Estimates for ideal, clean interfaces

ML-predicted r²SCAN+rVV10 predicts that BaNbO3 (110) (Pm-3m) deposited on PdSi (101) (Pnma) has an ideal work of separation of 1.25 J/m2.
ML-predicted r²SCAN+rVV10 gives P63/mmc Mg(0001) on Ima2 Ca2Al2O5(110) (remark: this method failed a lab check: work of separation) an ideal work of separation of 1.22 J/m2.
ML-predicted r²SCAN+rVV10 predicts that InSb (111)A (F-43m) deposited on PrBr3 (10-10) (P6_3/m) has an ideal work of separation of 0.29 J/m2.
ML-predicted r²SCAN+rVV10 gives Sn (110) (I4_1/amd) deposited on Ge (110) (Fd-3m) (remark: this method failed a lab check: work of separation) an ideal work of separation of 1.38 J/m2.
ML-predicted r²SCAN+rVV10 predicts that BaPd (010) (Cmcm) deposited on Ca3AsN (100) (Pnma) (remark: this method failed a lab check: work of separation) has an ideal work of separation of 0.66 J/m2.
ML-predicted r²SCAN+rVV10 gives PdSi (011) (Pnma) deposited on Li3P (10-10) (P6_3/mmc) (remark: this method failed a lab check: work of separation) an ideal work of separation of 1.21 J/m2.
ML-predicted r²SCAN+rVV10 gives Na(110) on SnO2-ended BaSnO3(001) (cubic perovskite structure) (remark: this method failed a lab check: a work of adhesion's change between two substrates) an ideal work of separation of 1.83 J/m2.
ML-predicted r²SCAN+rVV10 gives Pnma SrCaSn(001) on Pmc21 AlGaN2(100) [wurtzite (11-20)] an ideal work of separation of 1.41 J/m2.
ML-predicted r²SCAN+rVV10 gives AlB2 (10-11) (P6/mmm) deposited on CuGaSe2 (101) (I-42d) (remark: this method failed a lab check: work of separation) an ideal work of separation of 1.04 J/m2.
ML-predicted r²SCAN+rVV10 gives Ti3AlC2 (0001) (P6_3/mmc) deposited on BPO4 (100) (I-4) (remark: this method failed a lab check: work of separation) an ideal work of separation of 1.9 J/m2.
ML-predicted r²SCAN+rVV10 gives MgPd (110) (Pm-3m) deposited on Ba2BiSbO6 (10-14) (R-3) (remark: this method failed a lab check: work of separation) an ideal work of separation of 1.49 J/m2.
ML-predicted r²SCAN+rVV10 predicts that K (100) (Im-3m) deposited on LaRh (001) (Cmcm) has an ideal work of separation of 0.61 J/m2.
ML-predicted r²SCAN+rVV10 gives InP (100) (F-43m) deposited on KH (110) (Fm-3m) an ideal work of separation of 1.12 J/m2.
ML-predicted r²SCAN+rVV10 gives NbIr (101) (P4/mmm) deposited on AgScSe2 (10-10) (P-3m1) (remark: this method failed a lab check: work of separation) an ideal work of separation of 2.22 J/m2.
ML-predicted r²SCAN+rVV10 gives Pm-3m LuPd(100) on Fd-3m NdMg2(110) an ideal work of separation of 2.46 J/m2.
ML-predicted r²SCAN+rVV10 predicts that FeAl6 (111) (Cmcm) deposited on TiSi (210) (Pnma) has an ideal work of separation of 2.62 J/m2.
ML-predicted r²SCAN+rVV10 predicts that YZn (100) (Pm-3m) deposited on GaAs (100) (F-43m) (remark: this method failed a lab check: work of separation) has an ideal work of separation of 3.12 J/m2.
ML-predicted r²SCAN+rVV10 gives LiPd (10-10) (P-6m2) deposited on Pb2ZrTiO6 (100) (I4mm) [perovskite (110)] (remark: this method failed a lab check: work of separation) an ideal work of separation of 1.65 J/m2.
ML-predicted r²SCAN+rVV10 gives Ca3VN3 (010) (Cmcm) deposited on TeO3 (0001) (R-3c) an ideal work of separation of 3.78 J/m2.
ML-predicted r²SCAN+rVV10 gives RhTe (10-10) (P6_3/mmc) deposited on YZn (100) (Pm-3m) an ideal work of separation of 2.79 J/m2.
ML-predicted r²SCAN+rVV10 predicts that R-3m NaScO2(0001) on I4/mmm Bi2O2Se(103) has an ideal work of separation of 0.52 J/m2.
ML-predicted r²SCAN+rVV10 gives Fm-3m ZrN(100) on P-6m2 TaN(11-20) an ideal work of separation of 2.5 J/m2.
ML-predicted r²SCAN+rVV10 predicts that RbDyO2 (0001) (R-3m) deposited on CaSO4 (100) (Cmcm) has an ideal work of separation of 0.35 J/m2.
ML-predicted r²SCAN+rVV10 gives I-42m V3S(100) on P213 RhSi(100) an ideal work of separation of 3.26 J/m2.
ML-predicted r²SCAN+rVV10 gives BaTiO3 (11-20) (R3m) deposited on CaO2 (001) (I4/mmm) an ideal work of separation of 0.93 J/m2.
ML-predicted r²SCAN+rVV10 gives Ca3BiN (110) (Pm-3m) deposited on Li2CN2 (101) (I4/mmm) an ideal work of separation of 0.45 J/m2.
ML-predicted r²SCAN+rVV10 gives AlB2 (0001) (P6/mmm) deposited on InGaSb2 (001) (P-4m2) [zincblende (100)] (remark: this method failed a lab check: work of separation) an ideal work of separation of 1.04 J/m2.
ML-predicted r²SCAN+rVV10 gives MoB (001) (I4_1/amd) deposited on LaSb (100) (Fm-3m) an ideal work of separation of 1.87 J/m2.
ML-predicted r²SCAN+rVV10 predicts that Ta6S (001) (C2/c) deposited on CaZn2P2 (0001) (P-3m1) (remark: this method failed a lab check: work of separation) has an ideal work of separation of 3 J/m2.
ML-predicted r²SCAN+rVV10 gives NiSi2 (111) (Fm-3m) deposited on Cr3C2 (001) (Pnma) an ideal work of separation of 3.47 J/m2.
ML-predicted r²SCAN+rVV10 predicts that Ta (111) (Im-3m) deposited on Cr3C2 (001) (Pnma) has an ideal work of separation of 4.74 J/m2.
ML-predicted r²SCAN+rVV10 predicts that LuS (100) (Fm-3m) deposited on Ta2N (0001) (P-31m) has an ideal work of separation of 2.83 J/m2.